Surrogate-model predictions

[ML-predicted r2SCAN+rVV10] trigonal NiTe₂ (0001) on a hexagonal Zn (0001) substrate: work per unit area to separate the interface into two free surfaces = 0.73 J m-2
[ML-predicted r2SCAN+rVV10] fcc Cu (111) on an A15 Nb₃Te (100) substrate: work per unit area to separate the interface into two free surfaces = 3.03 J m-2
[ML-predicted r2SCAN+rVV10] orthorhombic K₂SO₄ (100) on a palmierite-type Ba₃V₂O₈ (0001) substrate: work per unit area to separate the interface into two free surfaces = 0.7 J m-2
[ML-predicted r2SCAN+rVV10] orthorhombic LaOS (110) on a trigonal ThCu₂P₂ (0001) substrate: work per unit area to separate the interface into two free surfaces = 0.78 J m-2
[ML-predicted r2SCAN+rVV10] Ibam Ba2ZnAs2(010) on F-43m GaAs(110): work per unit area to separate the interface into two free surfaces = 0.59 J m-2
[ML-predicted r2SCAN+rVV10] hexagonal TiB₂ (101̄1) on a cubic SrCl₂ (110) substrate (remark: this method failed a lab check: work of separation): work per unit area to separate the interface into two free surfaces = 0.55 J m-2
[ML-predicted r2SCAN+rVV10] orthorhombic LaRh (111) on an orthorhombic Cu₂SnTe₃ (010) substrate: work per unit area to separate the interface into two free surfaces = 1.8 J m-2
[ML-predicted r2SCAN+rVV10] P4/mmm FePd(001) on Pbcm TlF(100) (remark: this method failed a lab check: work of separation): work per unit area to separate the interface into two free surfaces = 0.68 J m-2